Predictions of a model fitted to DFT for possibly hypothetical materials:

We ran ML-HSE on LiCuP2N4 [I-4] and found that its predicted bandgap energy is 3.92 eV.
We ran ML-HSE on Ca2LaGa3S8 [Pmc21] and found that its predicted bandgap energy is 3.00 eV.
We ran ML-HSE on BaSrZrPbO6 [P1] and found that its predicted bandgap energy is 3.58 eV.
When CaPbAlTaO6 [R3] is calculated with ML-HSE, the predicted bandgap energy is 4.59 eV.
When BaY2SnSe6 [P21/m] is calculated with ML-HSE, the predicted bandgap energy is 0.79 eV.
When AcH2At [P-3m1] is calculated with ML-HSE, the predicted bandgap energy is 3.32 eV.
We ran ML-HSE on Pr2OTe2 [C2/c] (remark: 4f levels left out) and found that its predicted bandgap energy is 1.81 eV.
When LiHgScF6 [C2/c] is calculated with ML-HSE, the predicted bandgap energy is 5.25 eV.
We ran ML-HSE on Ba2CaZr2O7 [I4/mmm] and found that its predicted bandgap energy is 4.69 eV.
We ran ML-HSE on C20H13Cl2N3 [Cm] and found that its predicted bandgap energy is 3.25 eV.
When Mg4SiRuO9 [R-3m] is calculated with ML-HSE, the predicted bandgap energy is 0.84 eV.
We ran ML-HSE on Rb2KBr3 [Pnma] and found that its predicted bandgap energy is 5.44 eV.
When LaY2GaO6 [P-3c1] is calculated with ML-DD-RSH-CAM with spin-orbit coupling, the predicted bandgap energy is 6.86 eV.
When Al3Mo10Ir11Rh5 [Pmm2] is calculated with ML-HSE, the predicted bandgap energy is 0.00 eV.
We ran ML-HSE on AcCrO4Cl [R3] and found that its predicted bandgap energy is 3.42 eV.
When CuAu3P2Se2 [Cmm2] is calculated with ML-HSE, the predicted bandgap energy is 0.95 eV.